Predictions of a model fitted to DFT for materials that may not exist (not simulated directly):

[ML-r2SCAN meta-GGA] NaPb2BrO6 (P21/c), (001) surface, from the bulk band edges: ionization potential (IP) = 5.69 eV
[an ML model of a dielectric-dependent hybrid with spin–orbit coupling] SrHfO3/LaGa0.25Sc0.75O3 on Ba0.5Sr0.5HfO3(001) (remark: this method failed a lab check): conduction band offset E_c(LaGa0.25Sc0.75O3) − E_c(SrHfO3) = 0.32 eV
[ML-r2SCAN meta-GGA] SmCu2Pt (#2): formation energy = -0.59 eV per atom
[ML-r2SCAN meta-GGA] MgIr4Sn6 (#121), single Mg ↔ Sn site swap, charge: 0: close anti-site pair energy = 0.90 eV
[ML-r2SCAN meta-GGA] PtTe on Si(111), with segregated Au: interfacial energy γ = -0.02 J m⁻²
[ML-r²SCAN with HSE06 band edges] Sr2CdMoO6 (I4/m), Mo on Cd's site, in the growth that favours it most (remark: further charges may be stable): formation energy for E_F in the middle of the band gap = -2.72 eV
[ML-r2SCAN meta-GGA] HfSe12Al3 (#139): formation energy = -0.61 eV per atom
[ML-r²SCAN+rVV10 with HSE06 band edges] Sr3P4 (Fdd2), interstitial H, in the growth that favours it most (remark: further charges may be stable): formation energy for E_F in the middle of the band gap = 1.06 eV